ML estimates for possibly hypothetical materials (not first-principles results):

Formula & Functional & Density [g/cm3] \\
\hline
amorphous La48As37Ta15 oxide & an ML model of a learned potential & 5.63 \\
amorphous S55Sr45 oxide & an ML model of a learned potential & 3.71 \\
melt-quenched amorphous Ge$_{0.35}$Si$_{0.47}$Sb$_{0.03}$Te$_{0.15}$ & an ML model of a learned potential & 4.33 \\
melt-quenched amorphous Si$_{0.57}$Al$_{0.35}$Sr$_{0.08}$O$_{1.745}$ & an ML model of a learned potential & 2.56 \\
melt-quenched amorphous silicon aluminum yttrium oxynitride (Al/(Si+Al+Y) = 0.33, Y/(Si+Al+Y) = 0.22, N/(N+O) = 0.35) & an ML model of a learned potential & 3.45 \\
amorphous Ge91Mg9 oxynitride with 26% N & an ML model of a learned potential & 3.72 \\
melt-quenched amorphous Ta$_{0.51}$Si$_{0.34}$Mg$_{0.11}$Ti$_{0.04}$O$_{2.145}$ & an ML model of a learned potential & 4.97 \\
amorphous Al49Si37Sr14 oxide & an ML model of a learned potential & 2.85 \\
melt-quenched amorphous As$_{0.21}$Sb$_{0.26}$Se$_{0.53}$ & an ML model of a learned potential & 4.87 \\
amorphous Si66Ta27Sr7 oxynitride with 22% N & an ML model of a learned potential & 4.07 \\
melt-quenched amorphous magnesium silicon titanium oxynitride (Si/(Mg+Si+Ti) = 0.43, Ti/(Mg+Si+Ti) = 0.11, N/(N+O) = 0.36) & an ML model of a learned potential & 2.93 \\
amorphous S40Te60 & an ML model of a learned potential & 4.81 \\
melt-quenched amorphous silicon boron oxynitride (B/(Si+B) = 0.38, N/(N+O) = 0.39) & an ML model of a learned potential & 2.53 \\
amorphous Mg58Al23Sb19 oxide & an ML model of a learned potential & 3.51 \\
melt-quenched amorphous Ga$_{0.14}$As$_{0.05}$Se$_{0.55}$S$_{0.26}$ & an ML model of a learned potential & 3.76 \\
melt-quenched amorphous Ga$_{0.07}$Ge$_{0.1}$Si$_{0.08}$Se$_{0.75}$ & an ML model of a learned potential & 3.88 \\
melt-quenched amorphous Ge$_{0.28}$S$_{0.72}$ & an ML model of a learned potential & 2.30 \\
Si$_6$Sb$_{17}$Te$_{77}$ glass (at.%) & an ML model of a learned potential & 5.72 \\
melt-quenched amorphous Al$_{0.88}$Sr$_{0.12}$O$_{1.44}$ & an ML model of a learned potential & 3.14 \\
melt-quenched amorphous titanium tantalum silicon oxynitride (Ta/(Ti+Ta+Si) = 0.32, Si/(Ti+Ta+Si) = 0.27, N/(N+O) = 0.23) & an ML model of a learned potential & 4.98 \\
melt-quenched amorphous Si$_{0.82}$Ti$_{0.18}$O$_{2}$ & an ML model of a learned potential & 2.32 \\
melt-quenched amorphous As$_{0.18}$Te$_{0.59}$S$_{0.23}$ & an ML model of a learned potential & 4.97 \\
melt-quenched amorphous Mg$_{0.52}$Si$_{0.25}$Al$_{0.14}$Ta$_{0.09}$O$_{1.455}$ & an ML model of a learned potential & 3.49 \\
melt-quenched amorphous tellurium tantalum oxynitride (Ta/(Te+Ta) = 0.08, N/(N+O) = 0.12) & an ML model of a learned potential & 4.90 \\
amorphous As51Al23Sr15Y11 oxide & an ML model of a learned potential & 3.84 \\
melt-quenched amorphous silicon aluminum scandium oxynitride (Al/(Si+Al+Sc) = 0.14, Sc/(Si+Al+Sc) = 0.07, N/(N+O) = 0.2) & an ML model of a learned potential & 2.55 \\
melt-quenched amorphous Al$_{0.52}$Si$_{0.22}$Sc$_{0.17}$Ti$_{0.09}$O$_{1.655}$ & an ML model of a learned potential & 2.94 \\
melt-quenched amorphous Ge$_{0.16}$Si$_{0.06}$As$_{0.16}$S$_{0.62}$ & an ML model of a learned potential & 2.51 \\
melt-quenched amorphous silicon magnesium oxynitride (Mg/(Si+Mg) = 0.37, N/(N+O) = 0.34) & an ML model of a learned potential & 2.73 \\
melt-quenched amorphous gallium oxynitride (N/(N+O) = 0.19) & an ML model of a learned potential & 4.36 \\
amorphous Si65Sc35 oxide & an ML model of a learned potential & 2.65 \\
melt-quenched amorphous As$_{0.62}$S$_{0.38}$ & an ML model of a learned potential & 3.53 \\